At the ML-r2SCAN meta-GGA level, Ce2Rh3Ir3B4 in P2/m shows a DOS at the Fermi level of 0.51 per eV per atom.

According to ML-r2SCAN meta-GGA, Mg5NbCr2Ag13Pd3 in P-4m2 has a DOS at the Fermi level of 0.34 per eV per atom.